Neural-network predictions for materials that may not exist (not simulated directly):

We ran ML-r²SCAN on YAB (space group R32, rhombohedral) and found that its θ_D is 790 K.

We ran ML-r²SCAN on Gd2MgO4 (space group P63/mmc, hexagonal) and found that its θ_D is 393 K.

We ran ML-r2SCAN+rVV10 on CaNiO2 (space group Cc, monoclinic) and found that its θ_D is 507 K.

We ran ML-r²SCAN on Ca2Au6Ge (space group P212121) and found that its θ_D is 152 K.

We ran ML-r²SCAN on ScInO3 (space group R-3, rhombohedral) and found that its θ_D is 536 K.

We ran ML-r2SCAN+rVV10 on Ca2AsTe (space group P3m1, trigonal) and found that its θ_D is 254 K.

We ran ML-r²SCAN on YPdPtSi2 (space group I-4m2, tetragonal) and found that its θ_D is 335 K.

We ran ML-r2SCAN+U+rVV10 on manganese(II) tetrafluoroborate (space group C2/c, monoclinic) and found that its θ_D is 259 K.

We ran ML-r2SCAN+rVV10 on AgLa5Se8 (space group F-43m, cubic) and found that its θ_D is 153 K.

When SrLi2HPdF8 (space group Pnnm) is calculated with ML-r²SCAN, the θ_D is 367 K.

We ran ML-r²SCAN on Ni6Rb2VO (space group Fm-3m) and found that its θ_D is 299 K.

When Ca3Y3HfZrGa9B3 (space group R-3m, rhombohedral) is calculated with ML-r²SCAN, the θ_D is 389 K.